Output of a DFT surrogate for materials that may not exist

We ran ML-r2SCAN+rVV10 on a (001) slab of ordered AuI₀.₇₅Cl₀.₂₅ (space group Cmm2) and found that its surface energy σ is 0.15 J/m2.

When YMg₂In₃Ru₃ intermetallic (space group Fmmm) is calculated with ML-r2SCAN, the mean linear CTE at 300 K is 11.4 ppm/K.

When a (101̄) slab of copper telluride (CuTe₂) (space group P2/m) is calculated with ML-r2SCAN, the surface energy σ is 0.19 J/m2.

We ran ML-HSE06 on a Li-on-Ga antisite defect (Li_Ga) in Li₂Ga₄Se₃S₄ (space group P1) (remark: further charges may be stable) and found that its (0/-) CTL above the VBM is 0.92 eV.